Q: What does ML-r²SCAN give for SrCu₁₄Ge₅Pt [I4mm, no. 107]?
A: The estimated band gap is 0.00 eV.

Task: estimate the ML-r²SCAN result for RuZr₆Te₂ [P6̄2m, no. 189].
Answer: estimated band gap 0.00 eV

Q: What does ML-r²SCAN give for Co₈Ti [I4/mmm, no. 139]?
A: The estimated band gap is 0.00 eV.

Task: estimate the ML-r²SCAN result for Mn₂RhLa₃ [P4/mmm, no. 123].
Answer: estimated band gap 0.00 eV